Rough figures, taken from calculations and perturbed at random

Within approximate HSE06, the Ca_{Al}–V_{N} center in wurtzite aluminum nitride (space group No. 186) is found to have a transition level above valence band (-1/-2) of 4.87 eV.

Within approximate HSE06, Ta_{i} diffusion in wurtzite beryllium oxide (charge state +2, unpaired electrons: 1) is found to have a migration barrier (within the (0 0 1) plane) of 1.41 eV.

The Hf_{La}–V_{La} center in hexagonal lanthanum oxide (space group No. 164) was studied in approximate HSE06 (remark: the host may rearrange around v_La(-1)), where its binding energy (positive if they attract) (Hf_La(+1) + v_La(-1) → Hf_La–v_La(0)) equals 0.65 eV.

Within approximate HSE06, the Mg_{Zn}–O_{i} center in IGZO (space group No. 10) (ordered mixed crystal) is found to have a transition level above valence band (+1/0) of 1.29 eV.

The Si_{Ga}–O_{i} center in beta-gallium oxide (space group No. 12) was studied in approximate HSE06, where its binding energy (positive if they attract) (Si_Ga(+1) + O_i(-2) → Si_Ga–O_i(-1)) equals 0.7 eV.

Within approximate HSE06, the N_{O}–Y_{Hf} center in ordered Hf0.5Zr0.5O2 (space group No. 7) (ordered mixed crystal) (remark: N_O–Y_Hf(+1) is lower with its parts further apart) is found to have a transition level above valence band (+2/+1) of 2.33 eV.

Lu on Hf's site next to Sc on Hf's site in monoclinic HfO2 (space group P21/c) was studied in approximate HSE06, where its binding energy (positive if they attract) (Fermi level at the conduction band's bottom) equals 0.18 eV.

The Be_{Si}–P_{Si} center in 4H-silicon carbide (space group No. 186) was studied in approximate HSE06 (remark: at or just beyond a band edge in HSE06), where its transition level above valence band (+1/0) equals -0.28 eV.

Within approximate r2SCAN, migration of the Cu_{Zr}–V_{Zr} pair in rock salt zirconium nitride is found to have a migration barrier (in all three dimensions) of 3.21 eV.

Within approximate HSE06, the H_{i}–O_{i} center in alpha-alumina (remark: the host may rearrange around H_i–O_i(-3)) is found to have a binding energy (positive if they attract) (H_i(-1) + O_i(-2) → H_i–O_i(-3)) of -0.3 eV.

The O_{S}–V_{Mo} center in molybdenite (molybdenum disulfide) (space group No. 194) was studied in approximate HSE06 (remark: O_S–v_Mo(-3) may not be converged; at or just beyond a band edge in HSE06), where its transition level above valence band (-2/-3) equals 1.34 eV.

Within approximate HSE06, the V_{Cd}–V_{Cd} center in sphalerite-type cadmium telluride (remark: v_Cd–v_Cd(0) can rearrange into a lower defect; the host may rearrange around v_Cd–v_Cd(0); v_Cd–v_Cd can rearrange into a lower defect) is found to have a binding energy (positive if they attract) (v_Cd(0) + v_Cd(0) → v_Cd–v_Cd(0)) of 0.56 eV.

The V_{O}–V_{Ti} center in anatase titanium dioxide (space group No. 141) was studied in approximate HSE06 (remark: the host may rearrange around v_O–v_Ti(+2); a lower state of v_O–v_Ti(+2) may be missing; the host may rearrange around v_O–v_Ti(+1)), where its transition level above valence band (+2/+1) equals 1.1 eV.

Cl_{i} diffusion in zinc blende aluminum arsenide (charge state +1) was studied in approximate r2SCAN, where its migration barrier (in all three dimensions) equals 1.6 eV.

Within approximate r2SCAN, Mo_{i} diffusion in zinc blende ZnS (charge state 0) (remark: At the highest saddle the closed shell isn't the lowest electronic state; If the spin changes on the way, to 4 unpaired electrons, the barrier in r2SCAN could be as low as 0.73 eV; If the spin changes on the way, to 4 unpaired electrons, the barrier in HSE06 could be as low as 0.77 eV; If the spin changes on the way, to 2 unpaired electrons, the barrier in r2SCAN in the smaller cell could be as low as 1.20 eV) is found to have a migration barrier (in all three dimensions) of 1.86 eV.

Within approximate HSE06, Ca on La's site next to a vacancy of La in rhombohedral LaAlO3 (space group R-3c) (remark: the host may rearrange around Ca_La–v_La(+1); a lower state of Ca_La–v_La(+1) may be missing; the host may rearrange around Ca_La–v_La(0)) is found to have a transition level above valence band (+1/0) of 0.36 eV.